Estimates, from a fitted model

# ML-estimated photoelectric work function [eV]; ML-estimated Debye temperature [kelvin]; ML-estimated volume per atom [Å³]; ML-estimated indentation hardness [GPa]; ML-estimated shear modulus μ [GPa]
Ge1.928Sb1.82Te4.64Pb0.4904Sn0.1226 is 4.85, 181, 29.7, 0.82, 19.5
Ga5Mg4CsS12 is 4.88, 285, 22.5, 3.15, 21.3
Ni2Ga is 4.76, 364, 11.62, 4.84, 59
Al2NaAs3Se10 is 5.19, 181, 26.3, 1.33, 11.2
Sc6Mn4Ga5 is 3.66, 373, 17.64, 5.8, 53
Sn6Ca7 is 3.53, 248, 30.2, 2.10, 24.3
TlBi0.58Sb0.42Te2 is 4.75, 158, 33.4, 0.52, 19.6
PdY is 3.25, 244, 21.6, 1.66, 30.9